Estimated by a model fitted to DFT

Task: estimate the estimated hybrid DFT (HSE06) result for Ru migration by the vacancy mechanism in SiC (F-43m) (3C, on Si's site, paired with a vacancy of Si, charge +2).
Answer: migration barrier 6.32 eV

Q: What does surrogate DFT (r2SCAN) give for P migration by the vacancy mechanism in TiO2 (P42/mnm) (rutile, on Ti's site, paired with a vacancy of Ti, charge -3)?
A: The migration barrier is 1.95 eV.

Task: estimate the estimated DFT (r2SCAN) result for B_i diffusion in diamond-cubic C (Fd-3m) (-2 charge state).
Answer: migration barrier 2.7 eV

Task: estimate the ML-predicted DFT (r2SCAN) result for Cu_i diffusion in ordered ferroelectric HfZrO4 (Pc) (neutral).
Answer: migration barrier 1.21 eV